Approximate values: calculated results with some random noise added.

The predicted lowest energy found relative to the nearest pair (charge -2, 4.36 Å apart) for the Al–N complex (Al$_{Si}$–N$_{O}$) in zirconium silicate (ZrSiO$_4$) (I4$_1$/amd, no. 141), using approximate r2SCAN, is -0.8 eV.
Using approximate r2SCAN, we find that the lowest energy found relative to the nearest pair (charge -1, 4.04 Å apart) for the N–Ti complex (N$_{O}$–Ti$_{Hf}$) in zircon-type hafnium silicate is 0.57 eV.
The approximate r2SCAN number for the lowest energy found relative to the nearest pair (charge +3, 3.22 Å apart) of the Si–vacancy complex (Si$_{Al}$–V$_{O}$) in corundum (alumina) (remark: Si_Al–v_O can rearrange into a lower defect) is about 0.1 eV.
Approximate r2SCAN puts the lowest energy found relative to the nearest pair (charge +1, 4.37 Å apart) for Ga on Al's site next to Ti on Al's site in wurtzite AlN (P63mc) at 0.1 eV.
